Estimates for ideal, clean interfaces

At the ML-r²SCAN+rVV10 level, Cr3C2(001)/LiAlSi(110) (remark: this method failed a lab check: work of separation) shows a work of separation of 2.83 J/m².

At the ML-r²SCAN+rVV10 level, Ti2O(10-10)/Ni3P(101) shows a work of separation of 4.85 J/m².

According to ML-r²SCAN+rVV10, Ta2Ni(110)/BaNbO3(110) has a work of separation of 2.78 J/m².

According to ML-r²SCAN+rVV10, CdO(100)/MoSe2(0001) has a work of separation of 0.52 J/m².

At the ML-r²SCAN+rVV10 level, Ti2InN(0001)/4H SiC(0001)B (remark: this method failed a lab check: work of separation) shows a work of separation of 6.44 J/m².

At the ML-r²SCAN+rVV10 level, GdAlO3(001)/AgAlTe2(110) shows a work of separation of 0.97 J/m².

According to ML-r²SCAN+rVV10, TaNi2(110)/Bi2O2Te(101) (remark: this method failed a lab check: work of separation) has a work of separation of 2.02 J/m².

According to ML-r²SCAN+rVV10, P63/mmc PtSb(10-11) on Fm-3m Ni(110) has a work of separation of 3.07 J/m².

At the ML-r²SCAN+rVV10 level, A15 W(111)/CaH2(001) (remark: this method failed a lab check: work of separation) shows a work of separation of 2.5 J/m².

At the ML-r²SCAN+rVV10 level, Cu2CdGeTe4(110)/MnO(100) shows a work of separation of 0.66 J/m².

At the ML-r²SCAN+rVV10 level, Ni3N(0001)/InSb(111)B (remark: this method failed a lab check: work of separation) shows a work of separation of 2.63 J/m².

According to ML-r²SCAN+rVV10, the CuAu(101)/C40-type NbSi2(11−21) interface (remark: this method has passed no lab check, and failed one on pairs that react) has a work of separation of 2.82 J/m².

At the ML-r²SCAN+rVV10 level, NdPt2(110)/cubic ZnS(110) (remark: this method failed a lab check: work of separation) shows a work of separation of 1.58 J/m².

At the ML-r²SCAN+rVV10 level, CoF2(100)/cubic GaN(100) shows a work of separation of 2.47 J/m².

According to ML-r²SCAN+rVV10, SrSb2O6(10-11)/Si2N2O(110) has a work of separation of 1.8 J/m².

At the ML-r²SCAN+rVV10 level, Ho(10-11)/RbLaS2(0001) (remark: this method failed a lab check: work of separation) shows a work of separation of 0.46 J/m².

According to ML-r²SCAN+rVV10, PrMg(110)/Cr(110) has a work of separation of 2.52 J/m².

At the ML-r²SCAN+rVV10 level, Fe2B(001)/NiSi3P4(102) (remark: this method failed a lab check: work of separation) shows a work of separation of 3.05 J/m².

According to ML-r²SCAN+rVV10, GaBO3(10-11)/BeF2(10-10) has a work of separation of 1.03 J/m².

At the ML-r²SCAN+rVV10 level, Mo2N(100)/Zr2InN(0001) shows a work of separation of 4.66 J/m².

At the ML-r²SCAN+rVV10 level, Fm-3m Pb(100) on Fm-3m Cs2ZrCl6(110) (remark: this method failed a lab check: work of separation) shows a work of separation of 0.19 J/m².

According to ML-r²SCAN+rVV10, Bi3Se4(0001)/Dy2O2Te(101) (remark: this method failed a lab check: work of separation) has a work of separation of 0.45 J/m².

At the ML-r²SCAN+rVV10 level, ferroelectric orthorhombic HfO2(100)/CaTe(100) shows a work of separation of 0.59 J/m².

According to ML-r²SCAN+rVV10, Zr5Al3C(10-10)/Sb2Se3(101) (remark: this method failed a lab check: work of separation) has a work of separation of 2.23 J/m².

At the ML-r²SCAN+rVV10 level, P63/mmc V2GaC(0001) on Fm-3m InTe(111) shows a work of separation of 2.63 J/m².

At the ML-r²SCAN+rVV10 level, P63/mmc Co(10-11) on Fm-3m CeO2(111) (remark: this method failed a lab check: work of separation) shows a work of separation of 1.89 J/m².

According to ML-r²SCAN+rVV10, TiB2(10-11)/Na2S(111) (remark: this method failed a lab check: work of separation) has a work of separation of 0.7 J/m².

According to ML-r²SCAN+rVV10, ZrRh3(110)/Au(100) has a work of separation of 3.58 J/m².

According to ML-r²SCAN+rVV10, Cu(110)/AgGaSe2(101) (remark: this method failed a lab check: work of separation) has a work of separation of 1.65 J/m².

According to ML-r²SCAN+rVV10, LiNbO2(0001)/BaGeF6(01-12) has a work of separation of 0.72 J/m².

At the ML-r²SCAN+rVV10 level, Lu(10-11)/Co2Al9(101) shows a work of separation of 3.5 J/m².

At the ML-r²SCAN+rVV10 level, Ni(001) on Sc-ended ScB2(0001) (aluminium diboride structure) (remark: this method has passed no lab check, and failed one on pairs that react) shows a work of separation of 4.49 J/m².